Surrogate-model predictions

* HfZrO4 (Pc), substitutional oxygen on the hafnium sublattice beside a N_O substitution, an ordered alloy: ML-HSE06 (remark: shallow levels aren't counted) distance of the -1/-3 level below the conduction band 2.04 eV
* monoclinic ZrO2 (P21/c), nearest-neighbor pair of S in place of one O atom and La in place of one Zr atom: ML-predicted HSE06 (remark: shallow levels aren't counted) CBM-referenced depth of ε(+7/+5) 4.89 eV
* β-Si3N4, Na on Si's site next to Ti on Si's site: ML-HSE06 (remark: shallow levels aren't counted) transition level below conduction band (+1/0) 5.32 eV
* rutile germanium dioxide, pair made of the vanadium interstitial and the K interstitial: ML-predicted HSE (remark: shallow levels aren't counted) (+3/+2) level's depth below the conduction band minimum 1.35 eV
* 4H-SiC, vacancy of Si next to interstitial Na: ML-HSE06 (remark: shallow levels aren't counted) 0/-1 transition level relative to the CBM (downward) 1.55 eV
* orthorhombic Si2N2O, Si on O's site next to interstitial Cr: ML-estimated HSE06 (remark: shallow levels aren't counted) CBM-referenced depth of ε(+3/+2) 6.49 eV
* α-Al2O3, In on Al's site next to Se on O's site: ML-estimated HSE06 (remark: shallow levels aren't counted) energy of the 0/-2 transition below the conduction band bottom 0.68 eV
* ZrSiO4 (I41/amd), As on Zr's site next to Be on Zr's site: estimated HSE06 (remark: shallow levels aren't counted) distance of the +2/+1 level below the conduction band 6.14 eV